Estimated by a model fitted to DFT

formula; theory; remark; work of separation [J m⁻²]
NbP(103) deposited on OsAl2(101); ML-predicted r2SCAN+rVV10; this method failed a lab check: work of separation; 2.71
ScSi(001) deposited on ZrGe2(001); ML-predicted r2SCAN+rVV10; -; 2.04
Pm-3n Cr3Si(100) on Pnma YF3(010); ML-predicted r2SCAN+rVV10; this method failed a lab check: work of separation; 0.6
Lu(10-11) deposited on CaCrO4(100); ML-predicted r2SCAN+rVV10; this method failed a lab check: work of separation; 3.84